ML estimates for materials that may not exist

ML-r2SCAN run on intermetallic Pt2Cu3Ga4 (Fmmm, #69) finished: imaginary part of the dielectric constant due to interband transitions at 2 eV = 19.5
ML-r2SCAN run on intermetallic SrZn2GaAl (I4mm, #107) finished: imaginary part of the dielectric constant due to interband transitions at 2 eV = 17.6
ML-r2SCAN run on intermetallic MnPdSn4 (I4/mcm, #140) finished: imaginary part of the dielectric constant due to interband transitions at 2 eV = 28.0
ML-r2SCAN run on Sc6Ni2Ge (scandium nickel germanide) (Immm, #71) finished: imaginary part of the dielectric constant due to interband transitions at 2 eV = 17.6
ML-r2SCAN run on Hf2Mg2PdPt2Mn (P-4m2) finished: imaginary part of the dielectric constant due to interband transitions at 2 eV = 10.6
ML-r2SCAN+rVV10 run on intermetallic Sn8PdRu3Pt10 (R-3m, #166) finished: imaginary part of the dielectric constant due to interband transitions at 2 eV = 19.8
ML-r2SCAN run on RbCuRu2Ge2 (rubidium copper ruthenium germanide) (P4mm, #99) finished: imaginary part of the dielectric constant due to interband transitions at 2 eV = 12.1
ML-r2SCAN run on intermetallic NbCu4Mg (Cmmm, #65) finished: imaginary part of the dielectric constant due to interband transitions at 2 eV = 20.2
ML-r2SCAN run on MgV4Zn3In6Ag2 (P3m1) finished: imaginary part of the dielectric constant due to interband transitions at 2 eV = 25.1
ML-r2SCAN run on Hf10As7 (hafnium arsenide) (P-31m, #162) finished: imaginary part of the dielectric constant due to interband transitions at 2 eV = 18.7
ML-r2SCAN run on La2In3Si (lanthanum indium silicide) (Imm2, #44) finished: imaginary part of the dielectric constant due to interband transitions at 2 eV = 16.5
ML-r2SCAN run on intermetallic Ca2Fe3RhGa4 (P-4m2, #115) finished: imaginary part of the dielectric constant due to interband transitions at 2 eV = 18.1
ML-r2SCAN run on intermetallic MnV3 (Fm-3m, #225) finished: imaginary part of the dielectric constant due to interband transitions at 2 eV = 25.1
ML-r2SCAN run on Ge2NbBi3 (C2/m) finished: imaginary part of the dielectric constant due to interband transitions at 2 eV = 28.9
ML-r2SCAN run on Hf3Pd2Co (P-3m1) finished: imaginary part of the dielectric constant due to interband transitions at 2 eV = 12.1
ML-r2SCAN run on intermetallic Rh5CuZn4 (P4/mmm, #123) finished: imaginary part of the dielectric constant due to interband transitions at 2 eV = 11.9
ML-r2SCAN run on ScRuAs2 (scandium ruthenium arsenide) (R-3m, #166) finished: imaginary part of the dielectric constant due to interband transitions at 2 eV = 17.7
ML-r2SCAN run on CaYCo8C2 (P6/mmm) finished: imaginary part of the dielectric constant due to interband transitions at 2 eV = 22.0
ML-r2SCAN run on Ti3IrC (Cmcm) finished: imaginary part of the dielectric constant due to interband transitions at 2 eV = 22.5
ML-r2SCAN run on MnGaAl2 (I4/mmm) finished: imaginary part of the dielectric constant due to interband transitions at 2 eV = 34.1
ML-r2SCAN run on Y2Zr2FeAsPt2 (Pm) finished: imaginary part of the dielectric constant due to interband transitions at 2 eV = 16.6
ML-r2SCAN run on intermetallic Co2Rh3Ir (Cmmm, #65) finished: imaginary part of the dielectric constant due to interband transitions at 2 eV = 35.1
ML-r2SCAN run on intermetallic LaMgMn2In2 (P4mm, #99) finished: imaginary part of the dielectric constant due to interband transitions at 2 eV = 20.7
ML-r2SCAN run on Cr6LaMo (Pm-3) finished: imaginary part of the dielectric constant due to interband transitions at 2 eV = 27.7
ML-r2SCAN run on Ba2LaGa2Si5 (barium lanthanum gallium silicide) (Cmcm, #63) finished: imaginary part of the dielectric constant due to interband transitions at 2 eV = 14.4
ML-r2SCAN run on HfNi3 (Pm-3m) finished: imaginary part of the dielectric constant due to interband transitions at 2 eV = 44.2
ML-r2SCAN run on intermetallic Zr4Zn5Al9 (Cmmm, #65) finished: imaginary part of the dielectric constant due to interband transitions at 2 eV = 24.5
ML-r2SCAN run on Y2Ti2Si2C (I4/mmm, #139) finished: imaginary part of the dielectric constant due to interband transitions at 2 eV = 18.6
ML-r2SCAN run on intermetallic BaPd4CuIn2 (R-3m, #166) finished: imaginary part of the dielectric constant due to interband transitions at 2 eV = 10.2
ML-r2SCAN+rVV10 run on NaCu5Cl8 (sodium copper chloride) (I-4, #82) finished: imaginary part of the dielectric constant due to interband transitions at 2 eV = 0.423
ML-r2SCAN run on Sc3HfS4 (scandium hafnium sulfide) (P2/c, #13) finished: imaginary part of the dielectric constant due to interband transitions at 2 eV = 3.03
ML-r2SCAN run on Ru2SnTe (ruthenium tin telluride) (P4/mmm, #123) finished: imaginary part of the dielectric constant due to interband transitions at 2 eV = 21.8